melt-quenched amorphous La0.56Lu0.44O1.206N0.196 / ML-r2SCAN+rVV10 (remark: a learned potential made the glass) / mass density ρ_m: 7.42 g/cm3
amorphous Sn49Si42Co9 oxynitride with 25% N / ML-r2SCAN+rVV10 (remark: a learned potential made the glass) / mass density ρ_m: 4.90 g/cm3
melt-quenched amorphous 75Al2O3–18Nb2O5–7Ga2O3 (mol%) / ML-r2SCAN+rVV10 (remark: a learned potential made the glass) / mass density ρ_m: 3.76 g/cm3
melt-quenched amorphous 55.8SnO2–16.9Ga2O3–13In2O3–14.3ZnO (mol%) / ML-r2SCAN+rVV10 (remark: a learned potential made the glass) / mass density ρ_m: 6.31 g/cm3
melt-quenched amorphous Sb32Te16Cu30Se22 / ML-r2SCAN+rVV10 (remark: a learned potential made the glass) / mass density ρ_m: 5.91 g/cm3
amorphous Ta71Al26Si3 oxide / ML-r2SCAN+rVV10 (remark: a learned potential made the glass) / mass density ρ_m: 6.54 g/cm3
melt-quenched amorphous 34.3Al2O3–30.7TiO2–11.7Ga2O3–23.4GeO2 (mol%) / ML-r2SCAN+rVV10 (remark: a learned potential made the glass) / mass density ρ_m: 3.87 g/cm3
melt-quenched amorphous Ge17Se77Te6 / ML-r2SCAN+rVV10 (remark: a learned potential made the glass) / mass density ρ_m: 4.30 g/cm3
melt-quenched amorphous Si0.79B0.21O0.722N0.782 / ML-r2SCAN+rVV10 (remark: a learned potential made the glass) / mass density ρ_m: 2.56 g/cm3
amorphous Al48Si38Ca14 oxynitride with 31% N / ML-r2SCAN+rVV10 (remark: a learned potential made the glass) / mass density ρ_m: 2.92 g/cm3
melt-quenched amorphous 63SrO–37TiO2 (mol%) / ML-r2SCAN+rVV10 (remark: a learned potential made the glass) / mass density ρ_m: 4.21 g/cm3
amorphous As47Se34S19 / ML-r2SCAN+rVV10 (remark: a learned potential made the glass) / mass density ρ_m: 4.05 g/cm3
amorphous Hf48Al35Sr17 oxide / ML-r2SCAN+rVV10 (remark: a learned potential made the glass) / mass density ρ_m: 6.63 g/cm3
melt-quenched amorphous 68.1Ta2O5–31.9HfO2 (mol%) / ML-r2SCAN+rVV10 (remark: a learned potential made the glass) / mass density ρ_m: 7.85 g/cm3
melt-quenched amorphous B0.53Mg0.47O1.05N0.143 / ML-r2SCAN+rVV10 (remark: a learned potential made the glass) / mass density ρ_m: 2.54 g/cm3
melt-quenched amorphous 75.8SiO2–18P2O5–6.2Y2O3 (mol%) / ML-r2SCAN+rVV10 (remark: a learned potential made the glass) / mass density ρ_m: 2.58 g/cm3